{"formula": "amorphous Y0.6Ga0.4O1.5 on GaN", "xc": "ML-r²SCAN with hybrid band edges", "remark": "a learned potential made the glass; this method failed a lab check", "electron barrier [eV]": 1.1}
{"formula": "ordered Sn0.875Ge1.125O3", "sg": "#146", "case": "Sn_Ge", "xc": "ML-r²SCAN with HSE06 band edges", "remark": "further charges may be stable", "transition level above valence band (0/-1) [eV]": 2.7}
{"formula": "Nb1 Ti3", "sg": "#194", "case": "(10-11) surface plane", "xc": "ML-RPBE", "adsorption energy of N by RPBE [eV]": -3.1}
{"formula": "S1 Se2 Y2", "sg": "#71", "xc": "ML-r2SCAN", "electronic permittivity": 6.2}